# Neural-network predictions

Zn2MgTeO6 (C2/c) was studied in ML-r2SCAN, where its high-frequency dielectric constant equals 3.61.
a ZrSi2(010)/Pb2O3(10-1) junction was studied in ML-r2SCAN+rVV10 (remark: this method failed a lab check), where its ideal work of separation (W_sep) equals 3.84 J m-2.